(101)-oriented VWRu surface (P4/nmm, #129) / ML-r2SCAN meta-GGA / work function φ: 4.13 eV
CuSSe3 (P2_12_12_1, #19) / ML-HSE06+D3 / estimated bandgap: 0.60 eV
potassium trichloronickelate(II) (P6_3/mmc, #194), (10-10) facet, from the bulk band edges / ML-r2SCAN+U+rVV10 / ionization energy: 6.45 eV
ruthenium containing dissolved zirconium at 650 kelvin / ML-r2SCAN meta-GGA / segregation free energy at grain boundaries (ΔF_seg): -0.63 eV
WCr deposited on a-HfO2, with 7 interfacial O atoms per nm² / ML-r2SCAN meta-GGA (remark: a learned potential made the glass; this method failed a lab check) / metal gate effective work function: 4.41 eV
amorphous Zr83Ag10W7 oxide / ML-r2SCAN+rVV10 (remark: a learned potential made the glass) / modulus of elasticity in tension: 123 GPa
W3Ir3C (P-1, #2) / ML-r2SCAN meta-GGA / average linear thermal expansion coefficient at room temperature: 5.8 ppm/°C
Hg0.5625Cd0.4375S/ZnTe on InP(001) / ML-HSE06 + SOC (remark: this method failed a lab check) / Ec(ZnTe) - Ec(Hg0.5625Cd0.4375S): 1.72 eV